Formula; Space group; System; Theory; Remark; Result
tetragonal Ba2CaPo3; I4/mmm, No. 139; -; ML-r²SCAN+rVV10; -; B0 30.2 GPa
BaCaS2; P63/mmc; -; ML-r²SCAN+rVV10; -; G-modulus 30.9 GPa
rhombohedral Bi; R-3m, No. 166; isolated La impurity; ML-r²SCAN+rVV10; -; solution energy relative to the elemental solute -1.31 eV
monolayer WSSe (S side down) on Ti2CCl2; -; -; ML-r²SCAN+rVV10 with HSE06 band edges; this method failed a lab check; n-type Schottky barrier height 0.72 eV
In5As3S3; Pmm2; S on In's site; ML-DD-RSH-CAM; further charges may be stable; ε(0/+) − Ev 0.71 eV
Ag8V5B4; Cmmm; neutral V vacancy, V-rich; ML-r2SCAN; -; ΔEf 2.86 eV
melt-quenched amorphous Se-Si-Sb (28 at.% Si and 28 at.% Sb, balance Se); -; -; ML-r²SCAN+rVV10; a learned potential made the glass; ΔEf -0.17 eV/atom
Si0.125Ge0.875/AlAs0.375P0.625 on AlAs0.5P0.5(001); -; -; ML-HSE06 with spin–orbit coupling; this method failed a lab check; VBO (Si0.125Ge0.875 − AlAs0.375P0.625) 1.48 eV
orthorhombic LiEu2TaN3F; Pbca, No. 61; -; ML-r2SCAN; -; G-modulus 47.9 GPa
junction between NaSbO3 and KTa0.5Nb0.5O3 on a (001) LaAlO3 substrate; -; -; an ML model of a dielectric-dependent hybrid with spin–orbit coupling; this method failed a lab check; CBO (KTa0.5Nb0.5O3 − NaSbO3) 0.25 eV
Cu(111)/orthorhombic perovskite-type LaScO3(010); -; -; ML-r²SCAN+rVV10; this method failed a lab check; work of interfacial separation per unit area 1.24 J/m2
CF3; P63mc; (10-10) surface; ML-r2SCAN; -; ionization potential (IP) 9.45 eV